Predictions of a model fitted to DFT for possibly hypothetical materials (not simulated directly).

ML-r²SCAN predicts that an YB<sub>12</sub> contact to In<sub>2</sub>AsP(001) has an interfacial energy of 1.4 J/m2. ML-RPBE predicts that intermetallic HfPdPt(211) in I4mm, #107 has a RPBE-calculated hydrogen adsorption energy ΔE_H* of -0.4 eV.